{"compound": "LiZn2AlS4", "space_group": "Pmn21", "method": "ML-r2SCAN + spin-orbit coupling", "conduction band spin-splitting energy [meV]": 0}
{"compound": "C14H19FeO4", "space_group": "Cc", "method": "ML-r2SCAN + spin-orbit coupling", "conduction band spin-splitting energy [meV]": 0}
{"compound": "B17H17IN2", "space_group": "P-1", "method": "ML-r2SCAN + spin-orbit coupling", "conduction band spin-splitting energy [meV]": 0}
{"compound": "C₅H₉CdClSi₂S₃", "space_group": "P-1, triclinic", "method": "ML-r2SCAN + spin-orbit coupling", "conduction band spin-splitting energy [meV]": 0}
{"compound": "Tb2YPo3I3", "space_group": "P-1", "method": "ML-r2SCAN + spin-orbit coupling", "conduction band spin-splitting energy [meV]": 0}
{"compound": "NaCuHfSe₃", "space_group": "P2₁/m, monoclinic", "method": "ML-r2SCAN + spin-orbit coupling", "conduction band spin-splitting energy [meV]": 0}
{"compound": "Rb2AgCaCl5", "space_group": "Cmc21", "method": "ML-r2SCAN + spin-orbit coupling", "conduction band spin-splitting energy [meV]": 0}
{"compound": "SBr4", "space_group": "Ama2", "method": "ML-r2SCAN + spin-orbit coupling", "conduction band spin-splitting energy [meV]": 10}
{"compound": "Ca3TeO6", "space_group": "R3", "method": "ML-r2SCAN + spin-orbit coupling", "conduction band spin-splitting energy [meV]": 0}
{"compound": "Li₄ICl₃", "space_group": "Cmmm, orthorhombic", "method": "ML-r2SCAN + spin-orbit coupling", "conduction band spin-splitting energy [meV]": 0}
{"compound": "NaBaScF6", "space_group": "P-31c", "method": "ML-r2SCAN + spin-orbit coupling", "conduction band spin-splitting energy [meV]": 0}
{"compound": "TlLu₂F₇", "space_group": "Cmmm, orthorhombic", "method": "ML-r2SCAN + spin-orbit coupling", "conduction band spin-splitting energy [meV]": 0}
{"compound": "BaAcBi₂S₆", "space_group": "P2₁/c, monoclinic", "method": "ML-r2SCAN + spin-orbit coupling", "conduction band spin-splitting energy [meV]": 0}
{"compound": "Mn₂Bi₂Se₄I₃Br₄", "space_group": "P2₁/m, monoclinic", "method": "ML-r2SCAN + spin-orbit coupling", "conduction band spin-splitting energy [meV]": 0}
{"compound": "La4Ti2S5O5", "space_group": "P-1", "method": "ML-r2SCAN + spin-orbit coupling", "conduction band spin-splitting energy [meV]": 0}
{"compound": "Na4Ge6S5", "space_group": "P-62c", "method": "ML-r2SCAN + spin-orbit coupling", "conduction band spin-splitting energy [meV]": 0}
{"compound": "Sc3BO6", "space_group": "R-3", "method": "ML-r2SCAN + spin-orbit coupling", "conduction band spin-splitting energy [meV]": 0}
{"compound": "Ca₃Zr₃MoN₈", "space_group": "R-3m, rhombohedral", "method": "ML-r2SCAN + spin-orbit coupling", "conduction band spin-splitting energy [meV]": 0}
{"compound": "Cs7AlIn2Bi2Sb2", "space_group": "I-4m2", "method": "ML-r2SCAN + spin-orbit coupling", "conduction band spin-splitting energy [meV]": 0}
{"compound": "Rb4MgCdGe2", "space_group": "C2/m", "method": "ML-r2SCAN + spin-orbit coupling", "conduction band spin-splitting energy [meV]": 0}
{"compound": "Sr₂Be₂Al₂O₇", "space_group": "R-3m, rhombohedral", "method": "ML-r2SCAN + spin-orbit coupling", "conduction band spin-splitting energy [meV]": 0}
{"compound": "K₂PdO₂", "space_group": "Immm, orthorhombic", "method": "ML-r2SCAN + spin-orbit coupling", "conduction band spin-splitting energy [meV]": 0}
{"compound": "Rb₂HgO₂", "space_group": "Immm, orthorhombic", "method": "ML-r2SCAN + spin-orbit coupling", "conduction band spin-splitting energy [meV]": 0}
{"compound": "NaInCr4S8", "space_group": "P4/nbm", "method": "ML-r2SCAN + spin-orbit coupling", "conduction band spin-splitting energy [meV]": 0}
{"compound": "CaV₂CoO₆", "space_group": "Cc, monoclinic", "method": "ML-r2SCAN + spin-orbit coupling", "conduction band spin-splitting energy [meV]": 0}
{"compound": "K₃PdH₅", "space_group": "P4/mbm, tetragonal", "method": "ML-r2SCAN + spin-orbit coupling", "conduction band spin-splitting energy [meV]": 0}
{"compound": "Ca6S3O13", "space_group": "P-3m1", "method": "ML-r2SCAN + spin-orbit coupling", "conduction band spin-splitting energy [meV]": 0}
{"compound": "weberite (Na₂MgAlF₇)", "method": "ML-r2SCAN + spin-orbit coupling", "conduction band spin-splitting energy [meV]": 0}
{"compound": "NaAcPo₂", "space_group": "R-3m, rhombohedral", "method": "ML-r2SCAN + spin-orbit coupling", "conduction band spin-splitting energy [meV]": 0}
{"compound": "BCl3", "space_group": "P63/m", "method": "ML-r2SCAN + spin-orbit coupling", "conduction band spin-splitting energy [meV]": 0}
{"compound": "Rb₂TaSeCl₅", "space_group": "I4mm, tetragonal", "method": "ML-r2SCAN + spin-orbit coupling", "conduction band spin-splitting energy [meV]": 0}
{"compound": "Ca₂OSe", "space_group": "P6₃/mmc, hexagonal", "method": "ML-r2SCAN + spin-orbit coupling", "conduction band spin-splitting energy [meV]": 0}